Estimates for ideal, clean interfaces

formula & method & remark & work of separation [J/m²] \\
\hline
Pmn21 Cu2ZnSiS4(010) on P63/mmc Zr2N2S(0001) & surrogate r²SCAN+rVV10 & - & 1.1 \\
CoCr2O4(111)/SrF2(110) & surrogate r²SCAN+rVV10 & - & 1.1 \\
TiAl(101)/Sr2Si(010) & surrogate r²SCAN+rVV10 & this method failed a lab check: work of separation & 1.8 \\
Ti(10-10)/BaSe(100) & surrogate r²SCAN+rVV10 & this method failed a lab check: work of separation & 1.6 \\
Fddd TiSi2(001) on Fm-3m LaH2(110) & surrogate r²SCAN+rVV10 & - & 1.8 \\
CoAl(110) coating on PbO(001) & surrogate r²SCAN+rVV10 & this method failed a lab check: a work of adhesion's change between two substrates & 0.7 \\
AuZn(100)/LiI(100) & surrogate r²SCAN+rVV10 & this method failed a lab check: work of separation & 0.5 \\
Pd(001) coating on MoO3(100) & surrogate r²SCAN+rVV10 & this method failed a lab check: a work of adhesion's change between two substrates & 1 \\
Ti9Se2(100)/Ag(110) & surrogate r²SCAN+rVV10 & - & 2.7 \\
F-43m BeSe(110) on Ima2 Ca2Ga2O5(010) & surrogate r²SCAN+rVV10 & - & 1.8 \\
K3Sb(0001)/MnPS3(001) & surrogate r²SCAN+rVV10 & - & 0.5 \\
Au(111)/SnSb2Te4(0001) & surrogate r²SCAN+rVV10 & this method failed a lab check: work of separation & 0.8 \\
TaNi2(001)/YZn(110) & surrogate r²SCAN+rVV10 & - & 3.7 \\
Fm-3m CoSi2(111) on F-43m AlP(111)A & surrogate r²SCAN+rVV10 & this method failed a lab check: work of separation & 1.8 \\
MoSi2(001)/CsCl(100) & surrogate r²SCAN+rVV10 & this method failed a lab check: work of separation & 0.5 \\
Ti5Se4(110)/V(110) & surrogate r²SCAN+rVV10 & - & 2.6 \\